# A fitted model's guesses for materials that may not exist

Formula, Space group, System, Theory, Result
triclinic RbLiP2O6, P1, "neutral Li vacancy (V_Li), Li-rich", ML-r2SCAN, E_form 6.4 eV
rhombohedral Ca8AsP3F4, R-3m, -, ML-r2SCAN+rVV10, effective mass of a hole (m*h) 1.3 m_e